Surrogate-model predictions for real and hypothetical materials (not calculations)

TbTaO4 [C2/c] / ML-r2SCAN, quasi-harmonic to first order / r²SCAN orientation-averaged coefficient of linear thermal expansion at 300 K: 8.6 ×10⁻⁶ K⁻¹
Co1 P2 Si1 [Fmm2, orthorhombic] / ML-DFT-r2SCAN / average linear thermal expansion coefficient at 300 K: 6.2 ×10⁻⁶ K⁻¹
Ag3 Nb1 [P6_3/mmc, hexagonal] / ML-r2SCAN, quasi-harmonic to first order / r²SCAN orientation-averaged coefficient of linear thermal expansion at 300 K: 15.2 ×10⁻⁶ K⁻¹
Hf4GaGe [P4/mcc] / ML-r2SCAN, quasi-harmonic to first order / r²SCAN orientation-averaged coefficient of linear thermal expansion at 300 K: 8.0 ×10⁻⁶ K⁻¹
AlGaSi2N [C2/m] / ML-r2SCAN, quasi-harmonic to first order / r²SCAN orientation-averaged coefficient of linear thermal expansion at 300 K: 6.1 ×10⁻⁶ K⁻¹
B3 Lu2 Mo2 [C2/m, monoclinic] / ML-r2SCAN, quasi-harmonic to first order / r²SCAN orientation-averaged coefficient of linear thermal expansion at 300 K: 6.5 ×10⁻⁶ K⁻¹
Cr1 Mn1 Sn1 Ti2 [R3m, rhombohedral] / ML-r2SCAN, quasi-harmonic to first order / r²SCAN orientation-averaged coefficient of linear thermal expansion at 300 K: 12.2 ×10⁻⁶ K⁻¹
Mn2 P1 Pd1 [Cmcm, orthorhombic] / ML-r2SCAN, quasi-harmonic to first order / r²SCAN orientation-averaged coefficient of linear thermal expansion at 300 K: 15.5 ×10⁻⁶ K⁻¹
Mo9 Tc1 Ti2 [P-3m1, trigonal] / ML-DFT-r2SCAN / average linear thermal expansion coefficient at 300 K: 5.7 ×10⁻⁶ K⁻¹
BiCrO4 [P2/c] / ML-r2SCAN+U+rVV10 / average linear thermal expansion coefficient at 300 K: 8.3 ×10⁻⁶ K⁻¹
Ag3 Al2 Au1 O24 S6 [P-1, triclinic] / ML-r2SCAN, quasi-harmonic to first order / r²SCAN orientation-averaged coefficient of linear thermal expansion at 300 K: 15.1 ×10⁻⁶ K⁻¹
Cs2KAs [F-43m] / ML-r2SCAN+rVV10 / average linear thermal expansion coefficient at 300 K: 32.3 ×10⁻⁶ K⁻¹
Pd3 Zn1 [Pm-3m, cubic] / ML-r2SCAN, quasi-harmonic to first order / r²SCAN orientation-averaged coefficient of linear thermal expansion at 300 K: 14.0 ×10⁻⁶ K⁻¹
Y2SiO5 [P21/c] / ML-DFT-r2SCAN / average linear thermal expansion coefficient at 300 K: 6.8 ×10⁻⁶ K⁻¹
CaNb3O6 [Immm] / ML-DFT-r2SCAN / average linear thermal expansion coefficient at 300 K: 6.5 ×10⁻⁶ K⁻¹
ordered GeS0.5Se0.5 [Pm, monoclinic] / ML-r2SCAN+rVV10 / average linear thermal expansion coefficient at 300 K: 11.2 ×10⁻⁶ K⁻¹
Co5 Fe1 Ga6 [Immm, orthorhombic] / ML-r2SCAN, quasi-harmonic to first order / r²SCAN orientation-averaged coefficient of linear thermal expansion at 300 K: 12.1 ×10⁻⁶ K⁻¹
Al3 Mn2 Pd1 Pt6 [Pm-3m, cubic] / ML-r2SCAN, quasi-harmonic to first order / r²SCAN orientation-averaged coefficient of linear thermal expansion at 300 K: 10.3 ×10⁻⁶ K⁻¹
As2 Te1 [P-3m1, trigonal] / ML-DFT-r2SCAN / average linear thermal expansion coefficient at 300 K: 18.1 ×10⁻⁶ K⁻¹
pyroxene-type BiGaO3 / ML-r2SCAN, quasi-harmonic to first order / r²SCAN orientation-averaged coefficient of linear thermal expansion at 300 K: 5.2 ×10⁻⁶ K⁻¹
Ta2C [Fd-3m] / ML-DFT-r2SCAN / average linear thermal expansion coefficient at 300 K: 3.8 ×10⁻⁶ K⁻¹
B2 Ba1 Ge1 Se6 [P1, triclinic] / ML-r2SCAN+rVV10, quasi-harmonic to first order / r²SCAN orientation-averaged coefficient of linear thermal expansion at 300 K: 11.6 ×10⁻⁶ K⁻¹
C3 N8 Si1 Zn4 [Pbcn, orthorhombic] / ML-DFT-r2SCAN / average linear thermal expansion coefficient at 300 K: 4.6 ×10⁻⁶ K⁻¹
As1 Ni3 Se1 [Pmc2_1, orthorhombic] / ML-r2SCAN, quasi-harmonic to first order / r²SCAN orientation-averaged coefficient of linear thermal expansion at 300 K: 14.3 ×10⁻⁶ K⁻¹